Estimates only: a machine-learned model predicted what each named method would give, and no value below is a calculation or measurement. Some random noise has been added.

[ML-predicted r2SCAN+rVV10] The work of separation for CoAl(110) on Mo-ended A15-type Mo3Si(001) with Si at a coverage of 0.62 ML between them (remark: this method has passed no lab check, and failed one on pairs that react) is 3.7 J/m2.
Next is substitutional Te on the Si site sitting between the W film and the Si(111) surface (remark: an idealized interface), where ML-predicted r2SCAN puts the energy of segregation (dopant at the optimal interface site minus dopant in the semiconductor) at about -1.9 eV.
ML-predicted r2SCAN+rVV10 puts the work of separation for Mo-ended rhombohedral MoB2-type MoB2(0001) coated with Be(0001), with B at 9.6 atoms per nm² at the boundary (remark: this method has passed no lab check, and failed one on pairs that react) at 4.0 J/m2.
Applied to a layer of Ag(111) on a substrate of rutile-type RuO2(101) with 3.1e14 atoms/cm² of Cl sandwiched between them (remark: this method has passed no lab check, and failed one on pairs that react), ML-predicted r2SCAN+rVV10 gives the work of separation after relaxation as 0.8 J/m².
The predicted neutral-state binding energy for the Si monovacancy adjacent to one La atom in place of a host Si atom in Si3N4 (P63/m), using ML-predicted HSE06, is 4.0 eV.
Evaluating the defect-pair binding energy (all species neutral, positive for attraction) for W substituting for Si and Cu at a site normally held by Ge side by side in SiGe (F-43m) with ML-predicted HSE06 gives about 1.66 eV.
For the relaxed work of separation (impurity left on the energetically preferred surface) of the Fe(110)-on-HfC(001) (rock salt structure) interface carrying 4.0 atoms/nm² of Ti (remark: not checked against measurements), ML-predicted r2SCAN yields 3.2 J/m2.
Our ML-predicted r2SCAN estimate of the interfacial segregation energy for the S_Ge substitutional defect located at the Ge(001)/amorphous Ho0.7Si0.3O1.41N0.16 boundary (remark: an idealized interface; a learned potential made the glass) is -1.8 eV.
Note that the ML-predicted HSE06 total vacancy-dopant binding energy for a cluster of two Mg and one Bi substituted next to a vacancy in Si (remark: all defects neutral) is 5.82 eV.
Property: pair binding energy (energy of the isolated neutral defects minus that of the neutral pair); system: the nearest-neighbour pair of a single Mg atom replacing Ga and Br at a site normally held by As in GaAs (F-43m); ML-predicted HSE06 value: 2.05 eV.
If you need the neutral-pair binding energy for B occupying one Si site directly beside a single Ta atom replacing Si in Si, ML-predicted HSE06 gives 2.2 eV.
Here the work of separation (relaxed separated slabs minus the joined interface, per unit area, with the impurity on its preferred side) for a layer of Sr(001) on a substrate of YSi(010) (CrB structure) with 1.3e15 atoms/cm² of B sandwiched between them (remark: this method has passed no lab check, and failed one on pairs that react) is given by ML-predicted r2SCAN+rVV10 as about 1.7 J/m².
Checked the ML-predicted r2SCAN interfacial work of separation (both surfaces relaxed, impurity retained by the one that binds it more strongly) for Rh(001) deposited over Cl at a dose of 2.3e14 cm^-2 on MoN(10-11) (δ-MoN structure) (remark: not checked against measurements) and got 1.5 J/m².
Going by ML-predicted r2SCAN, the interfacial work of separation for the interface between Ag(111) and N-ended ε-Fe2N-type Ta2N(-12-11) containing O at an areal density of 12.7 nm^-2 (remark: not checked against measurements) should be 0.6 J/m2.
Modelling an extra Mn atom between lattice sites immediately neighbouring the Br_C substitutional defect in SiC (F-43m) with ML-predicted HSE06, one finds that the pair binding energy (energy of the isolated neutral defects minus that of the neutral pair) is about 0.9 eV.
